Predictions of a model fitted to DFT for possibly hypothetical materials (not calculations).

Crystal, Space group, System, Method, Remark, Result
Fm-3m PbS(100) on P-3m1 CaMg2As2(0001), -, -, ML-r2SCAN+rVV10 with HSE06 band edges, -, valence offset (film less substrate) -0.2 eV
Ga(010) on a VC(001) substrate, -, -, ML-r2SCAN+rVV10, this method failed a lab check, work of separation 1.5 J/m²
Re impurity in Ni at T = 550 K, -, -, ML-DFT-r2SCAN, -, free energy of segregation to grain boundaries -0.2 eV
LiLuPd₂Sn₂, P6₃/mmc, -, ML-DFT-PBEsol, -, shear modulus 33 GPa
SrPd(SO₄)₂, C2/m, -, ML-DFT-r2SCAN, -, static dielectric constant 7
"melt-quenched amorphous GeO₂-Al₂O₃-SiO₂ (34.1 mol% SiO₂ and 22 mol% Al₂O₃, balance GeO₂)", -, -, ML-r2SCAN with HSE06's shift, a learned potential made the glass; this method failed a lab check, predicted Tauc gap 5.0 eV
ordered Hf₀.₅Zr₀.₅Zn, P4mm, "Hf/Zr site exchange, charge: 0", ML-DFT-r2SCAN, -, energy to exchange two nearby atoms -0.1 eV
CuZn(110) on a MoN-terminated MoN(112̄0) substrate, -, -, ML-r2SCAN+rVV10, this method failed a lab check, work of separation 2.7 J/m²
CaZr0.25Ti0.75O3/BiAl0.75Ga0.25O3 (substrate: SrTiO3(001)), -, -, an ML model of a dielectric-dependent hybrid with spin–orbit coupling, this method failed a lab check, electron barrier from the first layer into the second -0.4 eV
1L-SnSe₂ in contact with Mo(110), -, -, ML-r2SCAN+rVV10 with HSE06 band edges, this method failed a lab check, electron barrier 0.5 eV
melt-quenched amorphous As₂₅Ge₂₉In₂₀S₂₆, -, -, ML-r2SCAN+rVV10, a learned potential made the glass, formation energy -0.2 eV/atom
Lu3RhO6, R-3, -, ML-r2SCAN+rVV10, -, formation energy -3.1 eV/atom